Learned estimates of DFT results for possibly hypothetical materials

Calculations on Mg2NiIr5C2 (P4/mbm) with ML-r2SCAN meta-GGA yield a shear modulus G of 109 GPa.
Calculations on La8Sn3SbTe4 (R-3m) with ML-r2SCAN+rVV10 yield a ΔEf of -1.52 eV per atom.
Calculations on the Ba3Ni4Si4 (105) surface (Immm) with ML-r2SCAN meta-GGA yield a work function of 2.85 eV.
With ML-r2SCAN+U, we obtain for CrWO6 (R3c) a shear modulus G of 27.2 GPa.
With ML-r2SCAN, from the Fermi surface, we obtain for RhPt4 (I4/m) a direction-averaged plasma frequency of 6.77 eV.
Calculations on Sc2NiPtBi2 (Pm) with ML-r2SCAN meta-GGA yield a CBM effective mass of 0.79 mₑ.
With ML-r2SCAN meta-GGA, we obtain for dilute-limit Pd incorporation in zirconium (P6/mmm) a solution energy relative to the elemental solute of -0.56 eV.
With ML-DFT (PBEsol), we obtain for Cu3ZnSi (R-3m) a bulk modulus B0 of 134 GPa.
Calculations on a tantalum arsenide (001) contact on tetragonal zirconia(100), fit 3 with ML-r2SCAN+rVV10 with HSE06 band edges (remark: this method failed a lab check) yield a barrier height ΦBn of 1.05 eV.
Calculations on Ba3Al2As4 (C2/c) with ML-r2SCAN+rVV10 yield a directionally averaged lattice thermal conductivity κl at 300 K for a monoisotopic composition (Peierls–Boltzmann equation, r2SCAN) of 1.42 W/m·K.
With ML-DD-RSH-CAM, we obtain for substitutional nitrogen on the selenium site in CaY2HfMg2Se8 (R-3m) (remark: further charges may be stable) a (-/0) charge transition level above the VBM of 0.46 eV.
With ML-r2SCAN with HSE06 band edges, we obtain for interstitial Se in MgBe2Se3 (Fdd2) (in the growth that favours it most) (remark: further charges may be stable) a midgap formation energy of 2.14 eV.
With ML-r2SCAN meta-GGA, we obtain for Al4GaPN6 (I222) a high-frequency dielectric constant ε∞ (r2SCAN) of 4.93.
With ML-r2SCAN+rVV10, we obtain for Sr2Ca6Ti3Ni3AuO18 (P21/m) a ΔEf of -2.79 eV per atom.
Calculations on the Ta7Ti4CuS8 (0001) surface (P3) with ML-r2SCAN meta-GGA yield a r2SCAN-calculated hydrogen adsorption energy ΔE_H of -0.95 eV.
With ML-r2SCAN+rVV10, we obtain for potassium tetrafluoroaluminate (P-42c) a predicted band gap of 7.71 eV.
With ML-HSE06 hybrid DFT, we obtain for MgH2 (P-3m1) a predicted band gap of 4.77 eV.
Calculations on Cs3TlAs2 (Ibam) with ML-HSE06 hybrid DFT yield an ε_inf of 6.65.
Calculations on BaAg4Rh2 (I4/mmm) with ML-r2SCAN meta-GGA yield an electron-phonon resistivity at 300 K of 24.0 μΩ·cm.
With ML-HSE06 hybrid DFT, we obtain for TaC2O6 (P1) an ε_inf of 3.17.
With ML-r2SCAN meta-GGA, we obtain for the La2ScFeO6 (112) surface (P21/c) an E_vac − E_VBM of 5.31 eV.
With ML-r2SCAN with HSE06's shift, we obtain for Si0.71Ge0.25Al0.04O1.98 glass (remark: a learned potential made the glass; this method failed a lab check) a predicted optical band gap Eg from the Tauc plot of 5.94 eV.
With ML-HSE06 hybrid DFT, we obtain for lithium tetrabromoaluminate (P21/c) an ε_inf of 2.97.
With ML-HSE06 hybrid DFT, we obtain for amorphous As30Al11Te59 (remark: a learned potential made the glass) a predicted gap without tail states of 1.42 eV.
Calculations on Lu2MoO6 (P2/c) with ML-r2SCAN meta-GGA yield a bulk modulus B0 of 170 GPa.
Calculations on LaZn5 on 3C-SiC(001) with ML-r2SCAN with HSE06 band edges (remark: this method failed a lab check) yield a barrier height ΦBn of 0.46 eV.
Calculations on Fe3BrCl2F3 (Cmc21) (T/K = 300) with ML-r2SCAN+U yield a kL (no isotope scattering) of 2.41 W/m·K.
Calculations on SrGaSbPPd4 (P3m1) with ML-r2SCAN meta-GGA yield a ΔEf of -0.67 eV per atom.
Calculations on a-Ga0.6Zr0.4O1.7/SiGe3 with ML-r2SCAN with hybrid band edges (remark: a learned potential made the glass; this method failed a lab check) yield an Ec(Ga0.6Zr0.4O1.7) - Ec(SiGe3) of 1.12 eV.
With ML-r2SCAN on a learned potential's paths, we obtain for interstitial magnesium (Mg(i)) diffusion in MgAl2Si3Te3O7 (P21) (ion charge: 2, path: the easiest) a barrier height for migration of 0.92 eV.
Calculations on La2LuAlSi2O10 (P-1) with ML-r2SCAN, quasi-harmonic to first order yield a mean linear thermal expansion coefficient at 300 K from r2SCAN of 6.3 10⁻⁶/K.
Calculations on the MgZr8 (001) surface (Cmcm) with ML-DFT (PBEsol) yield a work function of 4.09 eV.